{"compound": "LaSc0.25Al0.75O3/BiLu0.5Al0.5O3 heterostructure, coherently strained to (001)-oriented K0.5Ag0.5NbO3", "method": "an ML model of a dielectric-dependent hybrid+SOC", "remark": "this method failed a lab check", "conduction band offset of the second layer with respect to the first layer [eV]": -1.9}
{"compound": "calcium titanate/potassium niobate heterostructure, coherently strained to (001)-oriented K0.5Ag0.5NbO3", "method": "an ML model of a dielectric-dependent hybrid+SOC", "remark": "this method failed a lab check", "conduction band offset of the second layer with respect to the first layer [eV]": -0.8}
{"compound": "potassium tantalate/NaSb0.25Nb0.75O3 heterostructure, coherently strained to (001)-oriented SrTiO3", "method": "an ML model of a dielectric-dependent hybrid+SOC", "remark": "this method failed a lab check", "conduction band offset of the second layer with respect to the first layer [eV]": -0.1}
{"compound": "β-Al0.5In0.5GaO3/β-Al0.5In0.25Ga1.25O3 on β-AlIn0.5Ga0.5O3(001)", "method": "an ML model of a dielectric-dependent hybrid+SOC", "remark": "this method failed a lab check", "conduction band offset of the second layer with respect to the first layer [eV]": 0.2}
{"compound": "Sr0.5Ba0.5TiO3/potassium tantalate heterostructure, coherently strained to (001)-oriented PbZr0.25Ti0.75O3", "method": "an ML model of a dielectric-dependent hybrid+SOC", "remark": "this method failed a lab check", "conduction band offset of the second layer with respect to the first layer [eV]": 0.1}
{"compound": "barium stannate/KTaSe3 heterostructure, coherently strained to (001)-oriented KNbO3", "method": "an ML model of a dielectric-dependent hybrid+SOC", "remark": "this method failed a lab check", "conduction band offset of the second layer with respect to the first layer [eV]": 0.0}
{"compound": "Ag0.5K0.5NbO3/lanthanum scandate heterostructure, coherently strained to (001)-oriented KTa0.5Nb0.5O3", "method": "an ML model of a dielectric-dependent hybrid+SOC", "remark": "this method failed a lab check", "conduction band offset of the second layer with respect to the first layer [eV]": 3.2}
{"compound": "LaY0.75Ga0.25O3/Ca0.5Ba0.5TiO3 heterostructure, coherently strained to (001)-oriented KNbO3", "method": "an ML model of a dielectric-dependent hybrid+SOC", "remark": "this method failed a lab check", "conduction band offset of the second layer with respect to the first layer [eV]": -3.0}